Q: What does ML-r2SCAN+rVV10 with HSE06 band edges give for CuPd(110) on Bi2O3(010) (bismite structure)?
A: The barrier height Φ_Bn is 1.5 eV.

Q: What does ML-r2SCAN meta-GGA give for Mg2SnO4 (#74) (remark: without LO-TO splitting)?
A: The highest phonon wavenumber at q = 0 (without LO–TO splitting) is 669 cm-1.

Q: What does ML-r2SCAN with HSE06 band edges give for the V_S defect in Au2ZnSiS4 (#13) (remark: further charges may be stable)?
A: The E(-/0) - E_VBM is 2.0 eV.

Q: What does ML-r2SCAN meta-GGA give for Zr7Ti3Ge14O48 (#1) (at 300 K)?
A: The isotopically pure κ_ph is 5 W/(m·K).

Q: What does an ML model of a dielectric-dependent hybrid + SOC give for the KNbO3/Ba0.5Ca0.5ZrO3 heterojunction, (001) orientation, at the in-plane lattice constant of LaGaO3 (remark: this method failed a lab check)?
A: The E_c(second layer) - E_c(first layer) is 2.4 eV.

Task: estimate the ML-r2SCAN meta-GGA result for Fe69B11P20 metallic glass (at.%) (remark: a learned potential made the glass).
Answer: formation energy -0.1 eV per atom

Task: estimate the ML-r2SCAN+rVV10 result for CuAl5Te8 (#111).
Answer: electron effective mass m* 0.4 mₑ

Q: What does ML-r2SCAN meta-GGA give for Li10SnP2S4 (Fdd2)?
A: The clamped-ion dielectric permittivity ε(∞) is 4.9.